A fitted model's guesses for possibly hypothetical materials

compound & space group & case & functional & remark & result \\
\hline
Fe$_{3}$Si$_{8}$Ni$_{4}$Ru$_{9}$ & Cm & - & ML-DFT (r2SCAN) & - & plasmonic figure of merit −ε′/ε″ at 633 nm 0.0 \\
Fe2Co2Ir & Pmma & - & ML-DFT (r2SCAN) & - & maximum on-site magnetic moment 3.1 μ_B \\
NaVN$_{2}$ & C2 & - & ML-r²SCAN shifted to the HSE06 gap & - & direct absorption edge (α = 10 μm⁻¹) 2.5 eV \\
Sr$_{3}$MgHf$_{4}$S$_{12}$ & Pm & - & ML-DFT (r2SCAN) & - & maximum clamped-film piezoelectric constant e$_{31}$,f 0.28 C/m2 \\
CsK2U3O9 & C2/m & - & ML-r²SCAN+U & - & volume magnetization μ$_{0M}$ 0.01 T \\
Mn$_{2}$Ni$_{2}$P$_{2}$W$_{2}$O$_{15}$ & P$\bar{1}$ & at 300 K & ML-r²SCAN+U & - & 4ph percentage of the scattering rate of heat-carrying modes 11 \\
Sc$_{2}$Sb on 6H-SiC(0001) & - & - & ML-r²SCAN with HSE06 band edges & this method failed a lab check & Φ$_{Bp}$ 2.1 eV \\
BaAl$_{8}$Ag$_{36}$Sn$_{3}$ & P4/mmm & - & ML-DFT (r2SCAN) & - & volume-normalized absorption cross section of a small nanosphere in water (400–700 nm) 23 μm²/μm³ \\